Machine-learning estimates, not calculations

Crystal  System  Method  Pair binding energy for a Fermi level at the conduction band's bottom [eV]
wurtzite AlN  nearest-neighbor pair of interstitial lithium and an aluminum interstitial  ML-predicted HSE06  1.49